Estimates, from a fitted model

For each compound: ML-estimated Debye temperature [K]; ML-estimated shear modulus μ [GPa]; ML-estimated bulk modulus B [GPa]
Ga<sub>3</sub>Tb<sub>2</sub>Mo<sub>4</sub>N<sub>3</sub> | 368 85 160
Li2TePO11 | 308 15.2 27
PtTaGe | 253 56 210
Y<sub>2</sub>Rb<sub>3</sub>P<sub>5</sub> | 235 16.9 33
Cs2BaMgAs2S8 | 191 10.7 21
Ir<sub>2</sub>CdHf | 283 88 210
AlSb<sub>3</sub>As<sub>4</sub> | 245 25.7 45
W<sub>0.15</sub>Ag<sub>0.85</sub> | 221 38.9 120
SmSi2Al4Ir | 416 65 110
Mg<sub>9</sub>Cu<sub>4</sub>Pr<sub>11</sub> | 206 16.5 40
Rh<sub>3</sub>Tl<sub>2</sub> | 231 48.8 140
Pt<sub>5</sub>Sn<sub>2</sub>Sc | 237 57 190
Ta<sub>0.7</sub>Pr<sub>0.3</sub> | 164 30.4 100
Ti<sub>3</sub>Al<sub>0.49</sub>Ga<sub>0.51</sub> | 462 59 110
ZrN<sub>0.4675</sub>Si<sub>0.4675</sub> | 491 102 180
Pb<sub>1.77</sub>Bi<sub>0.23</sub>Pd | 158 21.4 76
Cr<sub>2</sub>SrS<sub>2</sub> | 310 33.3 59
F222 LaNi2B2 | 374 59 130
ZrMgF<sub>6</sub> | 438 39.2 54
SmPtAu11 | 164 30.2 150
Al<sub>4.85</sub>Mn<sub>2.15</sub>Ni<sub>0.15</sub>B<sub>2</sub> | 595 89 140
ScH4O2 | 487 23.8 41
cubic WBiNb<sub>2</sub> (Im-3m, #229) | 265 70 160
Ni<sub>0.9</sub>Cr<sub>0.1</sub> | 463 90 200
V<sub>0.95</sub>Ta<sub>0.05</sub> | 360 42.8 170
P21/m BaPt2Pb2 | 142 20.4 72
V<sub>2</sub>P<sub>4</sub>Pd<sub>13</sub> | 243 43.3 180
P4/nmm YbCuSb2 | 198 25.9 69
Fe<sub>5</sub>Sc<sub>3</sub>O<sub>12</sub> | 606 75 180
monoclinic Co<sub>2</sub>TaSi<sub>2</sub> (Cc, #9) | 468 117 220
AlZn<sub>2</sub>CuSe<sub>4</sub> | 273 28.9 68
RhPdNd<sub>4</sub> | 163 14.9 55